LiPdGaF6 (P-31c), (10-11)-oriented surface, from the bulk band edges | ML-r²SCAN | valence band maximum below the vacuum level 8.4 eV
Y4Al4O11 (P1) | ML-r2SCAN+rVV10 | shear modulus 118 GPa